Surrogate-model predictions

At the ML-r²SCAN+rVV10 level, Pm-3m HoHg(110) on Pm-3m YZn(110) shows a work of separation of 2.42 J/m². At the ML-r²SCAN+rVV10 level, nickel (100) deposited on trigonal lanthanum oxide (0001) (remark: this method failed a lab check: work of separation) shows a work of separation of 1.43 J/m².